Estimates for ideal, clean interfaces

surrogate r2SCAN+rVV10 predicts that monoclinic Pt3Si(110) on tetragonal Mo5Ge3(101) has a work of separation of 3.62 J/m^2.
surrogate r2SCAN+rVV10 gives WC-type molybdenum phosphide (10-11) on β-Mo2N(001) a work of separation of 3.61 J/m^2.
surrogate r2SCAN+rVV10 gives tetragonal tungsten monoboride (001) on orthorhombic nickel monosilicide (111) a work of separation of 3.63 J/m^2.
surrogate r2SCAN+rVV10 gives orthorhombic zirconium monosilicide (010) on cubic cadmium selenide (100) (remark: this method failed a lab check: work of separation) a work of separation of 1.39 J/m^2.
surrogate r2SCAN+rVV10 predicts that fcc platinum(111) on orthorhombic CaAg(010) has a work of separation of 3.07 J/m^2.
surrogate r2SCAN+rVV10 predicts that Pm-3m MgPd(111) on P-31m Li2ZrF6(10-10) (remark: this method failed a lab check: work of separation) has a work of separation of 0.37 J/m^2.
surrogate r2SCAN+rVV10 predicts that cubic ruthenium aluminide (100) on cubic rubidium iodide (110) (remark: this method failed a lab check: work of separation) has a work of separation of 0.89 J/m^2.
surrogate r2SCAN+rVV10 predicts that L-Mg2NF(001) on cubic zinc gallate (100) has a work of separation of 1.8 J/m^2.
surrogate r2SCAN+rVV10 gives tetragonal copper aluminum disulfide (110) on c-BN(100) a work of separation of 1.48 J/m^2.
surrogate r2SCAN+rVV10 predicts that tetragonal tin(101) on cubic germanium(110) (remark: this method failed a lab check: work of separation) has a work of separation of 1.47 J/m^2.
surrogate r2SCAN+rVV10 gives NiAs-type rhodium monotelluride (10-10) on tetragonal zinc tin phosphide (110) (remark: this method failed a lab check: work of separation) a work of separation of 1.28 J/m^2.
surrogate r2SCAN+rVV10 predicts that Pm-3m SmRh(100) on I41/amd Mo2N(001) has a work of separation of 3.85 J/m^2.